| formula | symmetry | case | method | remark | result |
|---|---|---|---|---|---|
| FePt | Pm-3m | (310) surface | ML-r2SCAN | - | surface energy σ 2.03 J/m^2 |
| LaSb$_3$ | R-3m | neutral Sb vacancy, Sb-rich limit | ML-r2SCAN | - | formation energy 0.63 eV |
| La$_3$RuPt$_2$ | P4/mmm | - | ML-r²SCAN, quasi-harmonic to first order | - | r²SCAN orientation-averaged coefficient of linear thermal expansion at room temperature 11.4 ppm/°C |
| ScSn$_2$F$_6$ | C2 | - | ML-r²SCAN+U | - | B$_0$ 18.2 GPa |
| Ra$_{24}$Sr$_7$PbO$_{32}$ | R3m | - | ML-r2SCAN | - | enthalpy of formation -2.59 eV per atom |
| B2CO | P-4m2 | La on C's site | ML-r²SCAN with HSE06 band edges | further charges may be stable | (0/-) acceptor level above the valence band 2.09 eV |
| Cu (001) on top of CaF$_2$ (111) (fluorite type) | - | - | ML-r²SCAN+rVV10 with HSE06 band edges | - | electron injection barrier 3.70 eV |
| melt-quenched amorphous SiO$_2$-B$_2$O$_3$-MgO-SrO (19.7 mol% MgO, 15.6 mol% B$_2$O$_3$ and 9.2 mol% SrO, balance SiO$_2$) | - | - | ML-r²SCAN+rVV10 | a learned potential made the glass | E-modulus 60 GPa |
| ThMo6Se2Te6 | R-3 | temperature: 300 | ML-r2SCAN | - | κ$_L$ (avg., isotopically pure, 300 K, r2SCAN-BTE) 1.93 W/(m·K) |
| La$_2$SnO$_4$ | P2$_1$ | - | ML-r²SCAN+rVV10 | - | enthalpy of formation -3.06 eV per atom |
| BaAgSb (10-12)/Ag$_2$SeO$_4$ (001) heterostructure | - | - | ML-r²SCAN+rVV10 with HSE06 band edges | - | valence band offset ΔE$_v$ (positive if lower in Ag$_2$SeO$_4$) 2.19 eV |
| (101)-oriented SrAcYTiO$_6$ surface | P2$_1$/m | - | ML-r2SCAN | - | ionization potential (IP) 5.10 eV |
| NiPb deposited on amorphous ZrO$_2$ | - | - | ML-r2SCAN | a learned potential made the glass | unrelaxed work of separation 0.19 J/m^2 |
| KLuS$_2$ (0001) grown on BiGaO$_3$ (010) | - | - | ML-r²SCAN+rVV10 | this method failed a lab check | work of separation per unit area 0.89 J/m^2 |
| Ag$_{47}$InS$_{24}$ | P2/m | temperature: 300 | ML-r2SCAN | - | κ$_L$ (avg., isotopically pure, 300 K, r2SCAN-BTE) 0.300 W/(m·K) |
| HfSr on amorphous SiO2 | - | - | ML-r2SCAN | a learned potential made the glass | unrelaxed work of separation 2.74 J/m^2 |
| melt-quenched amorphous As$_{23}$Se$_{28}$Si$_{14}$Te$_{35}$ | - | - | ML-r²SCAN+D3 | a learned potential made the glass | estimated band gap excluding tail states 1.39 eV |
| K (110) on top of ZrO$_2$ (111) (baddeleyite structure) | - | - | ML-r²SCAN+rVV10 | this method failed a lab check | interface separation energy 0.44 J/m^2 |
| Os$_3$Ir deposited on amorphous SiO$_2$ | - | - | ML-r2SCAN | a learned potential made the glass | unrelaxed work of separation 0.79 J/m^2 |
| La2Y4ZrO4 | P-1 | - | ML-r²SCAN+rVV10 | - | estimated band gap 0.00 eV |
| Na2CeMnO4 | P2/m | - | ML-r²SCAN+U | - | B$_0$ 89 GPa |
| Na$_3$Y$_2$TiSe$_6$ | C2/m | - | ML-r2SCAN | - | effective mass (holes) 10.8 mₑ |
| InGa$_2$Bi$_2$ | P4/mbm | - | ML-r²SCAN+rVV10 | - | enthalpy of formation 0.15 eV per atom |
| Sr$_2$LaMg$_9$ | R-3m | - | ML-r2SCAN | - | plasma frequency 3.35 eV |